Estimated by a model fitted to DFT

monoclinic HfO2 [P21/c], complex of lutetium substituting for hafnium and an extra, interstitial oxygen atom by surrogate HSE06 -> binding energy (positive if they attract) (Lu_Hf(-1) + O_i(0) → Lu_Hf–O_i(-1)) 0.3 eV